Ta4W7O31 (Cm) / ML-HSE06 / predicted band gap Eg: 3.54 eV
MgCdSe2 (Cm) / ML-r²SCAN+rVV10 / predicted band gap Eg: 2.03 eV
Rb2HgBr2Cl2(323) slab (I4122) / ML-r²SCAN+rVV10 / surface formation energy: 0.22 J m-2
SrZnCo6SnPb3 (C222) / ML-r2SCAN / enthalpy of formation: 0.08 eV per atom
CsNaTl2Te2 (P-3m1) / ML-r²SCAN+rVV10 / effective mass of holes: 0.60 m0
MgHfRhPt(100) slab (F-43m) / an ML model of the study of adsorption in HSE06 (starting from r²SCAN's structures) / CO adsorption energy (HSE06): -1.60 eV
BeZnSn2As4 (I-4), Ni on Sn's site, in the growth that favours it most / ML-r²SCAN+rVV10 with HSE06 band edges (remark: further charges may be stable) / E_form (EF at midgap): 1.53 eV
KGa2RuO6(001) slab (Cmcm) / ML-r²SCAN+rVV10 / ionisation energy: 3.77 eV
LiSrGaS3 (Pnma) / ML-r²SCAN+rVV10 / bulk elastic modulus: 46.6 GPa
Ni3AuIn6 (R-3m), Au–In antisite pair, charge: 0 / ML-r2SCAN / close anti-site pair energy: 1.00 eV
arsenic trisulfide (As2S3) (P-1), C substitutional on As (C_As) / ML-r²SCAN+rVV10 with HSE06 band edges (remark: further charges may be stable) / (0/−1) defect level above the top of the valence band: 0.94 eV
AgCuFe2O6 (C2/m) / ML-HSE06 / predicted band gap Eg: 1.32 eV